Q: What does ML-RPBE give for a (121)-oriented MnSn4 surface (space group I4/m)?
A: The adsorption energy of H by RPBE is 0.36 eV.

Task: estimate the ML-DFT (r2SCAN) result for a (041)-oriented Sr2LaRh surface (space group Cmcm).
Answer: work function 2.51 eV

Task: estimate the ML-DFT (r2SCAN) result for TaPt6Ga (space group P4/mmm).
Answer: plasma frequency 2.07 eV

Task: estimate the ML-DFT (r2SCAN) result for BaRhAgGe (space group P4/nmm).
Answer: formation energy -0.55 eV/atom

Task: estimate the ML-RPBE result for a (331)-oriented Ti2TaSn surface (space group Fm-3m).
Answer: adsorption energy of O by RPBE -2.80 eV

Q: What does ML-r2SCAN+D3 give for a-Ge18Si24Sb16Se11S31 (at.%) (remark: a learned potential made the glass)?
A: The formation energy is -0.21 eV/atom.

Task: estimate the ML-DFT (r2SCAN) result for an isolated Mn solute atom in Cu (space group Fm-3m).
Answer: heat of solution from its element 0.16 eV

Q: What does ML-DFT (r2SCAN) give for Na2LaMgAl3SiO10 (space group Cm)?
A: The shear modulus is 58 GPa.

Task: estimate the ML-DFT (r2SCAN) result for Ca2Pd4Sb3 (space group I-4m2).
Answer: shear modulus 21.3 GPa

Task: estimate the ML-r2SCAN+rVV10 result for WSe6AtCl6 (space group P-1).
Answer: bulk modulus 15.7 GPa

Q: What does ML-r2SCAN+rVV10 give for a-Hf0.89Lu0.11O0.78N0.78 (remark: a learned potential made the glass)?
A: The formation energy is -2.71 eV/atom.

Q: What does ML-DFT (r2SCAN) give for a (01-12)-oriented Ni2Ga3 surface (space group P-3m1)?
A: The surface energy is 1.40 J/m2.

Task: estimate the ML-r2SCAN+rVV10 with HSE06 band edges result for hexagonal YSi2(11-20) on InGaP2(100) [zincblende (110)] (remark: this method failed a lab check).
Answer: electron barrier 0.90 eV

Q: What does ML-DFT (r2SCAN) give for the (20-1) surface of MgSiO3 (space group P21/c) (from the bulk band edges)?
A: The ionization energy is 7.65 eV.

Task: estimate the ML-r2SCAN+rVV10 with HSE06 band edges result for Mo(111)/single-layer GaS (remark: this method failed a lab check).
Answer: electron barrier 1.00 eV

Q: What does ML-HSE06+SOC give for In0.8125Al0.125Ga0.0625As/InAs on GaSb(001) (remark: this method failed a lab check)?
A: The electron barrier from the first layer into the second is -0.15 eV.